Estimated by a model fitted to DFT

{"compound": "α-Al₂O₃", "space_group": "R3̄c", "system": "fluorine–chromium complex (F(O)–Crᵢ)", "method": "ML-estimated HSE06", "E_b ((F(O)–Crᵢ) (q = -3) from F(O) (q = -1) + Crᵢ (q = -1) + e⁻, isolated defects minus complex) [eV]": 1.71}
{"compound": "wurtzite GaN", "system": "lanthanum–lithium complex (La(Ga)–Liᵢ)", "method": "ML-estimated HSE06", "E_b (neutral defects, isolated defects minus complex) [eV]": 0.19}
{"compound": "cuprite (Cu₂O)", "system": "fluorine–germanium complex (F(O)–Ge(Cu))", "method": "ML-estimated HSE06", "E_b ((F(O)–Ge(Cu)) (q = 0) from F(O) (q = -1) + Ge(Cu) (q = +1), isolated defects minus complex) [eV]": 1.2}
{"compound": "4H-SiC", "system": "fluorine–nickel complex (Fᵢ–Niᵢ)", "method": "ML-estimated HSE06", "E_b (neutral defects, isolated defects minus complex) [eV]": 2.12}
{"compound": "C", "space_group": "Fd3̄m", "system": "silicon–fluorine complex (Si(C)–Fᵢ)", "method": "ML-HSE06", "E_b (neutral defects, isolated defects minus complex) [eV]": 0.55}
{"compound": "wurtzite AlN", "space_group": "P63mc", "system": "Br on N's site next to P on N's site", "method": "estimated HSE06", "E_b ((Br(N)–P(N)) (q = 0) from Br(N) (q = 0) + P(N) (q = 0), isolated defects minus complex) [eV]": 0.21}
{"compound": "zinc-blende GaAs", "space_group": "F4̄3m", "system": "tin–tungsten complex (Sn(Ga)–W(Ga))", "method": "surrogate HSE06", "E_b ((Sn(Ga)–W(Ga)) (q = +2) from Sn(Ga) (q = +1) + W(Ga) (q = +1), isolated defects minus complex) [eV]": -0.17}
{"compound": "2H-MoS2", "space_group": "P63/mmc", "system": "N on S's site next to a vacancy of S", "method": "estimated HSE06", "E_b ((N(S)–Va(S)) (q = 0) from N(S) (q = 0) + Va(S) (q = 0), isolated defects minus complex) [eV]": 0.51}
{"compound": "diamond-cubic Ge", "space_group": "Fd3̄m", "system": "tin–nickel complex (Sn(Ge)–Niᵢ)", "method": "ML-estimated HSE06", "E_b (p-type limit, E_F = E_v, isolated defects minus complex) [eV]": -0.03}
{"compound": "Si-I", "system": "chromium–lithium complex (Cr(Si)–Liᵢ)", "method": "ML-HSE06", "E_b ((Cr(Si)–Liᵢ) (q = +2) from Cr(Si) (q = +1) + Liᵢ (q = +1), isolated defects minus complex) [eV]": -0.12}
{"compound": "monoclinic HfO₂", "system": "silicon–beryllium complex (Si(Hf)–Beᵢ)", "method": "ML-estimated HSE06", "E_b ((Si(Hf)–Beᵢ) (q = -1) from Si(Hf) (q = -1) + Beᵢ (q = 0), isolated defects minus complex) [eV]": 1.63}
{"compound": "HfSiO₄", "space_group": "I4₁/amd", "system": "yttrium–fluorine complex (Y(Hf)–Fᵢ)", "method": "ML-estimated HSE06", "E_b ((Y(Hf)–Fᵢ) (q = 0) from Y(Hf) (q = -1) + Fᵢ (q = +1), isolated defects minus complex) [eV]": 0.84}
{"compound": "monoclinic Ga₂O₃", "system": "nitrogen–carbon complex (N(O)–Cᵢ)", "method": "estimated HSE06", "E_b ((N(O)–Cᵢ) (q = 0) from N(O) (q = -1) + Cᵢ (q = +1), isolated defects minus complex) [eV]": 1.17}
{"compound": "zinc-blende Si₀.₅Ge₀.₅", "space_group": "F4̄3m", "system": "gallium–iron complex (Ga(Si)–Feᵢ), an ordered alloy", "method": "ML-estimated HSE06", "E_b ((Ga(Si)–Feᵢ) (q = +1) from Ga(Si) (q = -1) + Feᵢ (q = +1) + h⁺, isolated defects minus complex) [eV]": 0.44}
{"compound": "rhombohedral AlLaO₃", "system": "sodium–silicon complex (Na(La)–Si(Al))", "method": "estimated HSE06", "E_b (neutral defects, isolated defects minus complex) [eV]": 5.19}
{"compound": "monoclinic ZrO₂", "system": "aluminum–iron complex (Al(Zr)–Feᵢ)", "method": "surrogate HSE06", "E_b ((Al(Zr)–Feᵢ) (q = -1) from Al(Zr) (q = -1) + Feᵢ (q = 0), isolated defects minus complex) [eV]": 0.58}
{"compound": "ZnGaInO₄", "space_group": "P2/m", "system": "beryllium–tellurium complex (Be(Zn)–Te(O)), an ordered alloy", "method": "surrogate HSE06", "E_b ((Be(Zn)–Te(O)) (q = +2) from Be(Zn) (q = 0) + Te(O) (q = +2), isolated defects minus complex) [eV]": 1.03}
{"compound": "α-quartz SiO₂", "space_group": "P3₂21", "system": "phosphorus–lithium complex (P(Si)–Liᵢ)", "method": "ML-estimated HSE06", "E_b (E_F = E_v + E_g/2, isolated defects minus complex) [eV]": -1.33}
{"compound": "2H-WS2", "space_group": "P63/mmc", "system": "N on S's site next to interstitial K", "method": "estimated HSE06", "E_b ((N(S)–Kᵢ) (q = 0) from N(S) (q = -1) + Kᵢ (q = +1), isolated defects minus complex) [eV]": 0.75}
{"compound": "wurtzite ZnO", "space_group": "P6₃mc", "system": "indium–nitrogen complex (In(Zn)–Nᵢ)", "method": "ML-predicted HSE06", "E_b ((In(Zn)–Nᵢ) (q = +1) from In(Zn) (q = +1) + Nᵢ (q = 0), isolated defects minus complex) [eV]": 0.05}
{"compound": "MgO", "space_group": "Fm3̄m", "system": "tin–hydrogen complex (Sn(Mg)–Hᵢ)", "method": "surrogate HSE06", "E_b ((Sn(Mg)–Hᵢ) (q = 0) from Sn(Mg) (q = +1) + Hᵢ (q = -1), isolated defects minus complex) [eV]": 1.52}
{"compound": "ordered Hf₀.₅Zr₀.₅O₂", "space_group": "Pc", "system": "beryllium–magnesium complex (Be(Zr)–Mg(Zr)), an ordered alloy", "method": "ML-predicted HSE06", "E_b (neutral defects, isolated defects minus complex) [eV]": 1.88}
{"compound": "zinc-blende GaP", "system": "silicon–tin complex (Si(Ga)–Sn(Ga))", "method": "estimated HSE06", "E_b ((Si(Ga)–Sn(Ga)) (q = +2) from Si(Ga) (q = +1) + Sn(Ga) (q = +1), isolated defects minus complex) [eV]": -0.31}
{"compound": "cubic InP", "space_group": "F4̄3m", "system": "arsenic–vacancy complex (As(In)–Va(In))", "method": "surrogate HSE06", "E_b (neutral defects, isolated defects minus complex) [eV]": 1.66}